Working with KAg2Br3? Remember its ML-estimated thermal conductivity is 0.28 W/(m K).